Learned estimates of DFT results for materials that may not exist:

Calculations on the Rh(Zn) alloy at 900 K with ML-DFT-r2SCAN yield a grain-boundary segregation free energy ΔG_seg of -0.2 eV.
Calculations on the Mo(C) alloy at 850 K with ML-DFT-r2SCAN yield a grain-boundary segregation free energy ΔG_seg of -2.2 eV.